| Crystal | Symmetry | Theory | Result |
|---|---|---|---|
| C4 Nb1 U3 | Pm$\bar{3}$m, no. 221 | ML-r²SCAN, quasi-harmonic to first order | r2SCAN-calculated average linear thermal expansivity at T = 300 K 6.6 ppm/K |
| CrNiSb2 | P-3m1 | ML-r²SCAN, quasi-harmonic to first order | r2SCAN-calculated average linear thermal expansivity at T = 300 K 13.0 ppm/K |
| Na2 Se2 | P6$_3$/mmc, no. 194 | ML-r2SCAN | orientation-averaged linear expansion coefficient α(300 K) 30.0 ppm/K |
| Hf6Sn9O25 | Cmc21 | ML-r²SCAN, quasi-harmonic to first order | r2SCAN-calculated average linear thermal expansivity at T = 300 K 4.5 ppm/K |
| Ni19Ge12 | C2 | ML-r²SCAN, quasi-harmonic to first order | r2SCAN-calculated average linear thermal expansivity at T = 300 K 12.5 ppm/K |
| Hf1 P4 Y3 | Cmmm, no. 65 | ML-r²SCAN+rVV10, quasi-harmonic to first order | r2SCAN-calculated average linear thermal expansivity at T = 300 K 8.7 ppm/K |
| Ca1 Fe1 Si2 | P2$_1$/m, no. 11 | ML-r2SCAN | orientation-averaged linear expansion coefficient α(300 K) 11.9 ppm/K |
| Ba3 P1 Sb1 | Cmmm, no. 65 | ML-r²SCAN+rVV10, quasi-harmonic to first order | r2SCAN-calculated average linear thermal expansivity at T = 300 K 13.5 ppm/K |
| BaP6N12H4 | Fmm2 | ML-r2SCAN | orientation-averaged linear expansion coefficient α(300 K) 5.6 ppm/K |
| Ir9 Sr1 Ta1 Ti2 | P$\bar{4}$m2, no. 115 | ML-r2SCAN | orientation-averaged linear expansion coefficient α(300 K) 7.4 ppm/K |
| Co1 N5 Ti2 Y2 | Immm, no. 71 | ML-r2SCAN | orientation-averaged linear expansion coefficient α(300 K) 9.1 ppm/K |
| Al1 Pt5 Sc2 | Pbam, no. 55 | ML-r²SCAN, quasi-harmonic to first order | r2SCAN-calculated average linear thermal expansivity at T = 300 K 10.0 ppm/K |